Learned estimates of DFT results (not simulated directly):

Q: What does ML-r2SCAN meta-GGA give for Na$_3$Mo$_3$WN$_9$ (space group No. 9)?
A: The electronic permittivity by r2SCAN is 6.41.

Q: What does ML-HSE06 hybrid DFT give for ZnWO$_3$ (space group No. 70)?
A: The electronic permittivity is 6.09.

Task: estimate the ML-r2SCAN meta-GGA result for RbVMoO$_6$ (space group No. 9).
Answer: electronic permittivity by r2SCAN 4.56

Q: What does ML-HSE06 hybrid DFT give for CsRbSc$_2$Se$_2$S$_2$ (space group No. 40)?
A: The electronic permittivity is 4.51.

Task: estimate the ML-HSE06 hybrid DFT result for Sr$_3$La$_2$Mg$_3$H$_9$I$_9$ (space group No. 146).
Answer: electronic permittivity 4.36

Task: estimate the ML-r2SCAN meta-GGA result for TaSiN3 (space group Pca21).
Answer: electronic permittivity by r2SCAN 7.48

Q: What does ML-r2SCAN meta-GGA give for Ca$_6$TiO$_8$ (space group No. 156)?
A: The electronic permittivity is 3.49.

Task: estimate the ML-r2SCAN meta-GGA result for Ti$_3$CuTeWO$_{12}$ (space group No. 19).
Answer: electronic permittivity by r2SCAN 5.80

Q: What does ML-r2SCAN meta-GGA give for Sc$_4$Si$_3$O$_{12}$ (space group No. 2)?
A: The electronic permittivity by r2SCAN is 3.76.

Task: estimate the ML-r2SCAN meta-GGA result for Pb$_2$ScSbO$_6$ (space group No. 205).
Answer: electronic permittivity by r2SCAN 5.45

Q: What does ML-HSE06 hybrid DFT give for Ho$_2$MgO$_4$ (space group No. 227)?
A: The electronic permittivity is 3.35.

Task: estimate the ML-r2SCAN meta-GGA result for Na$_9$Cd$_6$H$_{14}$F$_7$ (space group No. 139).
Answer: electronic permittivity 3.14

Task: estimate the ML-HSE06 hybrid DFT result for BaAgCuGeSe4 (space group I-4, No. 82).
Answer: electronic permittivity 7.00

Task: estimate the ML-r2SCAN meta-GGA result for CaB$_2$C$_2$ (space group No. 140).
Answer: electronic permittivity 12.1

Task: estimate the ML-HSE06 hybrid DFT result for SrTa$_2$N$_4$ (space group No. 9).
Answer: electronic permittivity 4.98

Task: estimate the ML-r2SCAN meta-GGA result for Sr$_7$GeN$_6$ (space group No. 60).
Answer: electronic permittivity by r2SCAN 5.77

Q: What does ML-PBE0 give for Sr$_4$VAg$_7$Sb$_2$O$_{15}$ (space group No. 9)?
A: The electronic permittivity is 4.11.

Task: estimate the ML-r2SCAN and r2SCAN+rVV10 result for MgGa$_2$Se$_2$S$_2$ (space group No. 150).
Answer: electronic permittivity 5.66

Task: estimate the ML-r2SCAN meta-GGA result for Mg$_2$ZnMo$_2$O$_9$ (space group No. 4).
Answer: electronic permittivity 3.34

Task: estimate the ML-HSE06 hybrid DFT result for TlLaTe$_2$ (space group No. 2).
Answer: electronic permittivity 8.6

Task: estimate the ML-r2SCAN meta-GGA result for PbAl$_4$O$_7$ (space group No. 31).
Answer: electronic permittivity 3.08

Q: What does ML-r2SCAN meta-GGA give for Fr$_2$Te$_2$S (space group No. 162)?
A: The electronic permittivity by r2SCAN is 5.19.

Q: What does ML-HSE06 hybrid DFT give for TlInS2 (space group Fd-3m)?
A: The electronic permittivity is 8.6.

Task: estimate the ML-HSE06 hybrid DFT result for Nd$_2$OSeF$_2$ (space group No. 176).
Answer: electronic permittivity 4.33